Estimates from a network trained on simulations:

When a substitutional tungsten impurity at the tantalum site (W_Ta) in 6H-Ba4Ta2O9 [P6_3/m] is calculated with ML-HSE06 hybrid DFT (remark: further charges may be stable), the E(+/0) - E_VBM is 4.08 eV.
We ran ML-HSE06 hybrid DFT on Mg2SbSiS4 [P2_1/m] and found that its estimated bandgap energy is 0.44 eV.
When SrPb15Se16 [Im-3m] is calculated with ML-r2SCAN+rVV10, the bulk modulus is 54 GPa.
We ran ML-r2SCAN with HSE06 band edges on the MoNi4–4H-SiC(0001) interface (remark: this method failed a lab check) and found that its n-type barrier height is 1.54 eV.
When YMoC2 [Pnma] is calculated with ML-r2SCAN, quasi-harmonic to first order, the direction-averaged linear expansion coefficient αL(300 K) computed with the r2SCAN functional is 6.5 ppm/K.
When ordered Ba0.5Sr0.5Au5 [Pmmm] is calculated with ML-r2SCAN meta-GGA, the modulus of rigidity (G) is 25.7 GPa.
When a (151)-oriented surface of FePd5N [Cmmm] is calculated with ML-r2SCAN meta-GGA, the γ_surf is 1.54 J m-2.
When NaSr2Rh2Ga9 [Immm] is calculated with ML-r2SCAN meta-GGA, the estimated bandgap energy is 0.00 eV.
When an amorphous SiO2/HfO2 stack with a layer of sodium oxide is calculated with ML-r2SCAN meta-GGA (remark: a learned potential made the glass; this method failed a lab check; the HfO2 is largely crystalline), the ΔVth is -1.634 V.
We ran ML-r2SCAN+rVV10 with HSE06 band edges on half-Heusler LiAlGe(110) grown on cubic BP(110) and found that its ΔEv (LiAlGe relative to BP) is 0.72 eV.
When interstitial cesium (Cs_i) in CsPO3 [P2_1/c] is calculated with ML-HSE06 hybrid DFT (remark: further charges may be stable), the E(+/0) - E_VBM is 6.19 eV.
When TaCrSi2Ni18Au2 [P4/mmm] is calculated with ML-r2SCAN meta-GGA (remark: without LO-TO splitting), the top zone-centre optical mode is 348 1/cm.
We ran ML-r2SCAN+D4 on Sr2S(SH)2 [P-3m1] (remark: without LO-TO splitting) and found that its top zone-centre optical mode is 2882 1/cm.
We ran ML-r2SCAN+U on AgMnF4 [P2_1/c] and found that its CBM effective mass is 3.2 m_e.
When InSiNS [P21] is calculated with ML-HSE06 with spin-orbit coupling where it matters, over all directions, the CBM effective mass is 0.47 m_e.
When Zr2Cu5Fe12 [R-3m] is calculated with ML-r2SCAN meta-GGA, the bulk modulus is 148 GPa.
We ran ML-r2SCAN, averaged at 300 K, over all directions on Ba7Mg8ZnTe2O14 [P4/nmm] and found that its mean hole effective mass mh* is 0.98 m_e.
We ran ML-r2SCAN+rVV10 with HSE06 band edges on a potassium monovacancy (V_K) in KYTe2 [R-3m] (remark: further charges may be stable) and found that its E(0/-) - E_VBM is 0.04 eV.
We ran ML-r2SCAN meta-GGA on a (001)-oriented surface of Sr3Cu2P6 [I4/mmm] and found that its γ_surf is 0.64 J m-2.
When HgTeS3 [P-1] (temperature: 300) is calculated with ML-r2SCAN+D4, the average LTC at 300 K excluding isotope scattering, from r2SCAN Boltzmann transport calculations is 0.70 W/m-K.
We ran ML-r2SCAN+rVV10 on tetragonal LaOBr(001) on rhombohedral CuRhO2(01-12) (remark: this method failed a lab check) and found that its W_sep is 0.49 J m-2.
When K3ZnBr5 [I4/mcm] is calculated with ML-r2SCAN+rVV10, the formation energy from the elements is -1.69 eV/atom.
We ran ML-r2SCAN meta-GGA on AgNbO2 [P6_3/mmc] and found that its effective hole mass is 0.72 m_e.
When Sc2IrO5 [R-3] is calculated with ML-HSE06 hybrid DFT, the estimated bandgap energy is 1.28 eV.